Estimates, from a fitted model

Note that the room-temperature ML-estimated band gap of Sn0.94Ga0.06O2 is 4.23 electronvolts.
Furthermore, ScMnSi exhibits an ML-estimated bulk modulus B of 112 gigapascals.
ordered K0.5Cs0.5Cl — ML-estimated elastic constant C11: 35.3 GPa
Students should remember that SbSe has an ML-estimated thermal conductivity of 0.52 W/(m K).